Surrogate-model predictions

surrogate HSE06 predicts that S on O's site next to interstitial N in alpha-quartz SiO2 (P3221) (remark: shallow levels aren't counted) has a (3+/2+) defect level above the top of the valence band of 0.1 eV.
surrogate HSE06 gives the Na–W complex (NaHf–WHf) in ordered Hf₀.₅Zr₀.₅O₂ (Pc) (ordered alloy) (remark: shallow levels aren't counted) a (2−/3−) defect level above the top of the valence band of 4.05 eV.
ML-HSE06 gives the Be–Nb complex (BeAl–NbAl) in alpha-aluminium oxide (remark: shallow levels aren't counted) a (+/0) defect level above the top of the valence band of 4.29 eV.
ML-HSE06 gives the Fe–Hf complex (FeZn–HfZn) in zinc-blende ZnS (remark: shallow levels aren't counted) a (2+/+) defect level above the top of the valence band of 2.36 eV.
estimated HSE06 predicts that the Li–vacancy complex (LiGa–VGa) in wurtzite gallium mononitride (remark: shallow levels aren't counted) has a (−/2−) defect level above the top of the valence band of 1.89 eV.
ML-estimated HSE06 predicts that the F–Pd complex (FC–PdC) in 4H-carborundum (remark: shallow levels aren't counted) has a (2+/+) defect level above the top of the valence band of 1 eV.
ML-HSE06 gives the Ca–vacancy complex (CaGa–VO) in β-gallia (remark: shallow levels aren't counted) a (+/−) defect level above the top of the valence band of 3.27 eV.
ML-HSE06 gives a scandium divacancy (VSc–VSc) in cubic scandium(III) oxide (remark: shallow levels aren't counted) a (3−/4−) defect level above the top of the valence band of 2.71 eV.
ML-estimated HSE06 gives the S–C complex (S_O–Cᵢ) in A-lanthanum(III) oxide (remark: shallow levels aren't counted) a (0/2−) defect level above the top of the valence band of 3.71 eV.
estimated HSE06 predicts that the W–F complex (W_Be–Fᵢ) in wurtzite beryllium monoxide (remark: shallow levels aren't counted) has a (2−/3−) defect level above the top of the valence band of 8.48 eV.
surrogate HSE06 gives the Se–Mn complex (Se_Si–Mnᵢ) in diamond cubic elemental silicon (Fd-3m) (remark: shallow levels aren't counted) a (2+/+) defect level above the top of the valence band of 0.18 eV.
ML-HSE06 gives the Ba–Ca complex (BaSr–CaTi) in tetragonal strontium titanium oxide (I4/mcm) (remark: shallow levels aren't counted) a (+/0) defect level above the top of the valence band of 0.38 eV.